Machine-learning estimates, not calculations

- HfTe$_{5}$ (010) on top of Sc$_{5}$Ge$_{3}$ (0001): ML-predicted r2SCAN+rVV10 W$_{sep}$ 1.86 J m-2
- P63/m Si3N4(10-10) on P4/nmm BiOCl(001): ML-predicted r2SCAN+rVV10 W$_{sep}$ 0.5 J m-2